Rough figures, taken from calculations and perturbed at random.

Method: approximate r²SCAN; property: vacancy–solute binding energy (positive values indicate attraction); structure: vacancy-assisted diffusion of substitutional Ga on Cu sites in Cu; value: 0.1 eV.
For the vacancy–solute binding energy (positive values indicate attraction) of vacancy-assisted diffusion of substitutional Re on Pt sites in Pt, approximate r²SCAN yields 0.15 eV.
Next is vacancy-assisted diffusion of substitutional Mo on Ir sites in Ir, where approximate r²SCAN puts the vacancy–solute binding energy (positive values indicate attraction) at about -0.11 eV.
We consider vacancy-assisted diffusion of substitutional Si on Mo sites in Mo, for which the approximate r²SCAN vacancy–solute binding energy (positive values indicate attraction) is 0.19 eV.
Approximate r²SCAN predicts the vacancy–solute binding energy (positive values indicate attraction) for vacancy-assisted diffusion of substitutional Cr on Rh sites in Rh to be about -0.08 eV.
Property: vacancy–solute binding energy (positive values indicate attraction); system: vacancy-assisted diffusion of substitutional Mo on Ir sites in Ir; approximate r²SCAN value: about -0.22 eV.
The value we adopt for the approximate r²SCAN vacancy–solute binding energy (positive values indicate attraction) of vacancy-assisted diffusion of substitutional Cr on Nb sites in Nb is about 0.16 eV.
Note that the approximate r²SCAN vacancy–solute binding energy (positive values indicate attraction) for vacancy-assisted diffusion of substitutional Ru on Mo sites in Mo is 0.38 eV.
The vacancy–solute binding energy (positive values indicate attraction) for vacancy-assisted diffusion of substitutional Nb on Au sites in Au, according to approximate r²SCAN, is 0.09 eV.
Based on approximate r²SCAN, the vacancy–solute binding energy (positive values indicate attraction) for vacancy-assisted diffusion of substitutional Sn on Ni sites in Ni is estimated at about 0.4 eV.
The approximate r²SCAN result for the vacancy–solute binding energy (positive values indicate attraction) of vacancy-assisted diffusion of substitutional Pt on Ni sites in Ni is 0.07 eV.
Result for vacancy-assisted diffusion of substitutional W on Ni sites in Ni, approximate r²SCAN level, vacancy–solute binding energy (positive values indicate attraction): about 0.02 eV.
